amorphous Si76Sr24 oxide by ML-HSE06 (remark: a learned potential made the glass) → predicted bandgap with tail states 5.40 eV
non-crystalline Se<sub>40</sub>Si<sub>23</sub>Sb<sub>14</sub>Ge<sub>12</sub>Te<sub>11</sub> by ML-HSE06 (remark: a learned potential made the glass) → predicted band gap E<sub>g</sub> excluding band-tail states 1.87 eV
non-crystalline Se<sub>40</sub>Ge<sub>34</sub>As<sub>26</sub> by ML-HSE06 (remark: a learned potential made the glass) → predicted band gap E<sub>g</sub> excluding band-tail states 1.77 eV
non-crystalline MgO-Ga<sub>2</sub>O<sub>3</sub>-Ta<sub>2</sub>O<sub>5</sub> (22.3 mol% Ga<sub>2</sub>O<sub>3</sub> and 12.8 mol% Ta<sub>2</sub>O<sub>5</sub>, balance MgO) by ML-HSE06 (remark: a learned potential made the glass) → predicted bandgap with tail states 4.75 eV
amorphous Sb49Y42La9 oxide by ML-HSE06 (remark: a learned potential made the glass) → predicted bandgap with tail states 4.19 eV
amorphous As14Sb13Se6S67 by ML-HSE06 (remark: a learned potential made the glass) → predicted band gap E<sub>g</sub> excluding band-tail states 2.29 eV
amorphous As90Sr7Y3 oxynitride with 39% N by ML-r2SCAN (remark: a learned potential made the glass) → predicted bandgap with tail states 2.40 eV
amorphous As30Ge20Te50 by ML-HSE06 (remark: a learned potential made the glass) → predicted band gap E<sub>g</sub> excluding band-tail states 1.36 eV
non-crystalline Si<sub>0.87</sub>Sr<sub>0.13</sub>O<sub>0.95</sub>N<sub>0.61</sub> by ML-HSE06 (remark: a learned potential made the glass) → predicted bandgap with tail states 4.31 eV
non-crystalline Se<sub>53</sub>As<sub>32</sub>Ge<sub>12</sub>S<sub>3</sub> by ML-r²SCAN+D3 (remark: a learned potential made the glass) → predicted band gap E<sub>g</sub> excluding band-tail states 1.74 eV
non-crystalline SiO<sub>2</sub>/Al<sub>2</sub>O<sub>3</sub>-doped MgO (12.3 mol% SiO<sub>2</sub> and 11.7 mol% Al<sub>2</sub>O<sub>3</sub>) by ML-r2SCAN (remark: a learned potential made the glass) → predicted bandgap with tail states 3.67 eV
amorphous Si79Ta16Y5 oxynitride with 25% N by ML-r2SCAN (remark: a learned potential made the glass) → predicted bandgap with tail states 2.65 eV